Machine-learning estimates, not calculations

surrogate r2SCAN+rVV10 predicts that V<sub>3</sub>Sn(110) on a Mo<sub>5</sub>Si<sub>3</sub>(110) substrate has an interface separation energy of 5.65 J/m².